Learned estimates of DFT results for known or invented materials (not first-principles results):

We ran ML-r²SCAN on amorphous Lu2O3-SiO2 (29.1 mol% SiO2, balance Lu2O3) (remark: a learned potential made the glass) and found that its zero-frequency dielectric constant is 13.5.

We ran ML-r²SCAN on rhombohedral Nd3Ga2Hg6PPd8 [R3m] and found that its modulus of elasticity in shear is 23.2 GPa.

When Pm-3m PdCu3(100) on P3121 GaAsO4(01-12) is calculated with ML-r²SCAN+rVV10 with HSE06 band edges (remark: this method failed a lab check), the electron injection barrier is 1.27 eV.

We ran ML-r²SCAN on Ta72Bi28 glass (remark: a learned potential made the glass) and found that its energy of formation is 0.28 eV atom⁻¹.

We ran ML-r²SCAN+U+rVV10 on orthorhombic SrH7C3NO7 [Pmm2] and found that its effective mass of holes is 4.7 mₑ.

We ran ML-r²SCAN with HSE06 band edges on a native hafnium interstitial in rhombohedral CdHfO3 (cadmium hafnium oxide) [R-3] (remark: further charges may be stable) and found that its trap level E_t − E_v (0/−) is 4.50 eV.

When HfNi2Ga on an indium arsenide (001) substrate is calculated with ML-r²SCAN, the interfacial energy is 0.48 J/m2.

When a nickel monoaluminide (110)/scheelite-structured strontium molybdate (112) stack is calculated with ML-r²SCAN+rVV10 with HSE06 band edges, the electron injection barrier is 0.85 eV.

We ran an ML model of a dielectric-dependent hybrid+SOC on the interface of Sr0.5Pb0.5Zr0.75Sn0.25O3 with Sr0.5Ba0.5HfO3 grown on Ba0.5Pb0.5SnO3(001) (remark: this method failed a lab check) and found that its valence band offset ΔE_v (positive if lower in Ba0.5Sr0.5HfO3) is 1.10 eV.

We ran ML-r²SCAN on crystalline TaZrN2/amorphous hafnium silicate, with 4.5 interfacial O atoms per nm² (remark: a learned potential made the glass) and found that its unrelaxed W_sep is 3.29 J/m2.

We ran ML-r²SCAN with HSE06 band edges on V2B3 on an InAlAs2 (001) substrate (remark: this method failed a lab check) and found that its electron injection barrier is 0.57 eV.

We ran ML-r²SCAN+rVV10 with HSE06 band edges on single-layer germanium selenide contacted by copper (111) (remark: this method failed a lab check) and found that its electron injection barrier is 0.93 eV.

When Sc8AgZn2 [C2/m] is calculated with ML-r²SCAN, the plasma frequency is 1.47 eV.

We ran ML-HSE06 on hexagonal BiI3 (bismuth iodide) [P63/m] and found that its ε_∞ is 6.18.

When triclinic Bi7SnGe5O20(CrO4) [P1] is calculated with ML-HSE06, the predicted bandgap energy is 3.57 eV.

When rhombohedral Y-Mg-Co compound YMg2Co9 [R-3m] is calculated with ML-r²SCAN, the E_form is -0.02 eV atom⁻¹.

When monolayer WSi2N4 on Ru(10-10) is calculated with ML-r²SCAN+rVV10 with HSE06 band edges (remark: this method failed a lab check), the electron injection barrier is 0.64 eV.

When orthorhombic K4Zn3In2F12 (potassium zinc indium fluoride) [Ama2] is calculated with ML-r²SCAN (remark: without LO-TO splitting), the highest optical phonon frequency at Γ is 480 cm^-1.

When orthorhombic Ca-V-Al compound CaVAl4 [Pmma] is calculated with ML-r²SCAN, the bulk elastic modulus is 73 GPa.

We ran ML-HSE06+SOC on the interface of ZnTe0.3125Se0.6875 with Al0.5Ga0.5As0.4375Sb0.5625 grown on GaAs(001) (remark: this method failed a lab check) and found that its valence band offset ΔE_v (positive if lower in Al0.5Ga0.5As0.4375Sb0.5625) is -0.90 eV.

We ran ML-r²SCAN+rVV10 on single-layer α-In2Se3 (tetrahedral indium down) contacted by scandium (0001) and found that its unrelaxed work of adhesion is 6.23 J/m2.

We ran ML-r²SCAN on crystalline Zr3HfC4/amorphous alumina (remark: a learned potential made the glass; this method failed a lab check) and found that its effective work function (EWF) is 4.50 eV.

We ran ML-r²SCAN on a dilute In solute in Pd [Fm-3m] and found that its solution energy relative to the elemental solute is -2.00 eV.

When Li4Ce3Ge12BiSe20 [P-1] is calculated with ML-HSE06, the predicted bandgap energy is 1.62 eV.